Neural-network predictions for possibly hypothetical materials

Calculations on triclinic Na₃GaSiO₅ in P1 with ML-r2SCANh yield an electronic permittivity of 2.46.
With ML-r²SCAN, we obtain for the point defect V_Se⁰ in cubic Cd₄Zn₁₂Se₁₅ in I-43m (Se-rich) a formation energy of 3.15 eV.
With ML-r2SCAN+rVV10 with HSE06 band edges, we obtain for P213 CoSi(100) on Cm AlGa3N4(010) [wurtzite (11-20)] (remark: this method failed a lab check) an electron barrier of 1.43 eV.
With ML-HSE06 with spin–orbit coupling, we obtain for the interface of In₀.₂₅Al₀.₇₅Sb with Zn₀.₁₈₇₅Cd₀.₈₁₂₅S₀.₉₃₇₅Se₀.₀₆₂₅, pseudomorphic on Zn₀.₃₇₅Cd₀.₆₂₅Se(001) (remark: this method failed a lab check) a hole barrier from the first layer into the second of 1.88 eV.